Estimates, from a fitted model

Columns: ML-estimated lattice parameter a [Å]; ML-estimated atomic volume Ω [Å³]; ML-estimated bulk modulus B [GPa]; ML-estimated highest phonon frequency [cm⁻¹]
Mo$_{0.34}$Rh$_{0.66}$ (Im-3m) 4.14 14.12 280 239
ClS$_4$Sr$_3$Tl (I4/mcm) 8.2 26.5 41 371
Ti$_{0.34}$Sn$_{0.66}$O$_2$ (P4$_2$/mnm) 4.64 11.34 200 806
As$_2$In$_8$Se$_{15}$ (I4$_1$cd) 8.4 27.3 29 268
Mg3O14Pb3TeV2 (P321) 8.7 14.10 67 931
Ca3Si4Ni8 (P63mc) 5.83 14.87 110 367
AsFO$_2$ (Pm-3m) 4.47 12.02 37 950
FTbTe (P4/nmm) 4.12 21.6 68 302
PbMg0.12Nb0.88O3 (Pm-3m) 4.04 13.60 110 772
Dy$_{0.65}$Lu$_{0.35}$VO$_4$ (I4$_1$/amd) 7.2 13.26 130 903
Mg3Be2Tl18 (Fd-3m) 9.0 25.9 38 215
Ag$_2$NiS$_4$Sn (I-4) 5.73 21.5 53 359
PtSnY (F-43m) 7.4 21.4 120 196
Cu$_3$Te$_4$Zr (P-43m) 5.83 25.8 36 222
CdCe$_2$Cu$_2$ (P4/mbm) 7.5 23.3 55 169
Y$_{0.95}$Sc$_{0.05}$H$_{1.9}$ (Fm-3m) 5.83 11.85 80 1165
ErTaGe (P4/nmm) 4.02 20.2 120 220
Fe0.25Co0.005Mn0.245Cd0.25In0.17PSe3 (R-3) 8.4 24.4 35 485
Eu$_2$IN (R-3m) 4.26 26.6 45 290
Ba4Ag6O (P63mc) 9.0 28.7 33 221
CaFeO$_4$Y (I4/mmm) 4.15 12.39 150 677
Al$_3$In$_2$O$_{12}$Y$_3$ (Ia-3d) 12.9 11.83 170 806
Fe0.66Cu0.34Rh2O4 (Fd-3m) 8.8 10.95 190 667
Tb3Bi (Pm-3n) 6.22 29.5 53 136
NdMn₂CRu₂ (P4/mmm, No. 123) 4.51 14.69 150 535
BaH$_4$N$_2$ (I4$_1$/acd) 7.2 12.39 25 3563
AgNOPb (P4/nmm) 4.92 17.35 51 877
Be$_{0.5}$Zn$_{0.5}$O (P6$_3$mc) 3.18 9.09 170 813
GeHf$_2$Pd$_2$ (P4$_2$/mnm) 7.4 17.33 160 242
CaCsSb (P6$_3$/mmc) 5.45 41.7 19 199
Cu$_2$EuO$_4$ (I4$_1$/a) 6.9 11.45 140 635
OsSc$_6$Se$_2$ (P-62m) 7.6 20.1 90 287